Estimates, from a fitted model

compound | ML-estimated bulk modulus [gigapascals]
C2/m Mg<sub>2</sub>P<sub>3</sub>O<sub>9</sub>: 100
zirconium monoboride (ZrB): 170
Cd<sub>3</sub>SO<sub>6</sub>: 90
ScFeGe6Bi4Te15: 37
Y<sub>6</sub>SnPt<sub>6</sub>O<sub>22</sub>: 210
Zn<sub>0.82</sub>Cd<sub>0.18</sub>S: 73
Cs2Nb3Bi3Cl2O20: 45
Fe<sub>5</sub>Se<sub>2</sub>: 80
Yb<sub>24</sub>Se<sub>2</sub>S<sub>3</sub>: 31
Pnma In<sub>2.01</sub>SiO<sub>4.43</sub>F<sub>1.76</sub>H<sub>0.24</sub>: 120
Ti<sub>5</sub>Ge<sub>3</sub>C<sub>2</sub>: 170
P15Si4: 50
FeAl<sub>2</sub>O<sub>3.94</sub>S<sub>0.06</sub>: 200
MnTcSbRu: 170
HfAg<sub>2</sub>: 120
Ti<sub>6</sub>AlB<sub>4</sub>Ge: 160